Predictions of a model fitted to DFT

ML-DD-RSH-CAM gives interstitial Cs in Cs₂PdF₆ (No. 225) (remark: further charges may be stable) a charge-state transition level (+1/0) referenced to the VBM of 6.11 eV.

ML-DD-RSH-CAM predicts that a substitutional W impurity at the Ta site in Zn₂TaN₃ (No. 36) (remark: further charges may be stable) has a charge-state transition level (+1/0) referenced to the VBM of 2.98 eV.

ML-r2SCAN+rVV10 with HSE06 band edges predicts that a substitutional Si impurity at the N site in β-ZrNBr (remark: further charges may be stable) has a charge-state transition level (+1/0) referenced to the VBM of 1.79 eV.

ML-DD-RSH-CAM predicts that a vacant O site in TiBO₃ (No. 167) (remark: further charges may be stable) has a charge-state transition level (+1/0) referenced to the VBM of 2.47 eV.

ML-HSE06 predicts that a vacant Mo site in ZnMo₆Pb₃O₁₆ (No. 121) (remark: further charges may be stable) has a charge-state transition level (+1/0) referenced to the VBM of 0.65 eV.

ML-HSE06 predicts that a substitutional Cl impurity at the O site in Ca₃WO₆ (No. 148) (remark: further charges may be stable) has a charge-state transition level (+1/0) referenced to the VBM of 3.85 eV.

ML-HSE06 predicts that a substitutional C impurity at the S site in In₄S₃ (No. 58) (remark: further charges may be stable) has a charge-state transition level (+1/0) referenced to the VBM of 0.21 eV.

ML-r2SCAN with HSE06 band edges gives La on Ba's site in BaIn2O4 (P21/c) (remark: further charges may be stable) a charge-state transition level (+1/0) referenced to the VBM of 2.68 eV.

ML-r2SCAN with HSE06 band edges predicts that a substitutional Ge impurity at the As site in Ca₂As₃ (No. 4) (remark: further charges may be stable) has a charge-state transition level (+1/0) referenced to the VBM of 0.13 eV.

ML-HSE06 predicts that H at an interstitial site in NaVO₂F₂ (No. 4) (remark: further charges may be stable) has a charge-state transition level (+1/0) referenced to the VBM of 2.47 eV.

ML-HSE06 gives interstitial H in Mo2Se3S (P3m1) (remark: further charges may be stable) a charge-state transition level (+1/0) referenced to the VBM of 1.06 eV.

ML-DD-RSH-CAM predicts that a substitutional La impurity at the Hg site in Mg₂HgZnS₄ (No. 121) (remark: further charges may be stable) has a charge-state transition level (+1/0) referenced to the VBM of 3.45 eV.

ML-DD-RSH-CAM gives a vacant O site in SO₃ (No. 60) (remark: further charges may be stable) a charge-state transition level (+1/0) referenced to the VBM of 3.21 eV.

ML-r2SCAN with HSE06 band edges predicts that a substitutional P impurity at the S site in PtS (No. 131) (remark: further charges may be stable) has a charge-state transition level (+1/0) referenced to the VBM of 0.23 eV.

ML-HSE06 predicts that a substitutional Ag impurity at the O site in ScSnBO₅ (No. 144) (remark: further charges may be stable) has a charge-state transition level (+1/0) referenced to the VBM of 3.51 eV.

ML-HSE06 gives a substitutional Zr impurity at the Y site in YAgSe₂ (No. 19) (remark: further charges may be stable) a charge-state transition level (+1/0) referenced to the VBM of 1.36 eV.